# Output of a DFT surrogate for real and hypothetical materials (not simulated directly)

Within ML-DFT-r2SCAN, a (001)-oriented surface of Mo<sub>3</sub>V<sub>2</sub>W<sub>2</sub> (space group C2/m, no. 12) is found to have a work function φ of 3.96 eV.

A (101)-oriented surface of Al<sub>2</sub>InSc<sub>5</sub> (space group I4/mcm, no. 140) was studied in ML-DFT-r2SCAN, where its work function φ equals 3.48 eV.

The (10-1) surface of Pd2AuTe4 (space group C2/m) was studied in ML-DFT-r2SCAN, where its work function φ equals 4.92 eV.

The (10-14) surface of Bi4W9 (space group R-3m) was studied in ML-DFT-r2SCAN, where its work function φ equals 4.19 eV.

A (102)-oriented surface of GeIn<sub>3</sub>Sb<sub>2</sub> (space group I-42d, no. 122) was studied in ML-DFT-r2SCAN, where its work function φ equals 4.64 eV.

Within ML-DFT-r2SCAN, a (10-12)-oriented surface of Pt<sub>3</sub>Zr (space group P6<sub>3</sub>/mmc, no. 194) is found to have a work function φ of 4.68 eV.

Within ML-DFT-r2SCAN, a (210)-oriented surface of Al<sub>3</sub>MoSb<sub>2</sub> (space group P4<sub>3</sub>32, no. 212) is found to have a work function φ of 4.39 eV.

Within ML-DFT-r2SCAN, a (310)-oriented surface of O<sub>6</sub>RuSr<sub>2</sub>Zn (space group I4/m, no. 87) is found to have a work function φ of 5.35 eV.

A (130)-oriented surface of Cu<sub>4</sub>Pt<sub>5</sub>Ti (space group Cmmm, no. 65) was studied in ML-DFT-r2SCAN, where its work function φ equals 4.94 eV.

The (010) surface of Y2RhPtAl4 (space group Amm2) was studied in ML-DFT-r2SCAN, where its work function φ equals 3.43 eV.

Within ML-DFT-r2SCAN, a (001)-oriented surface of manganese disilicide (space group I4<sub>1</sub>/amd, no. 141) is found to have a work function φ of 4.41 eV.

A (102)-oriented surface of CNbSc (space group Pmmn, no. 59) was studied in ML-DFT-r2SCAN, where its work function φ equals 3.39 eV.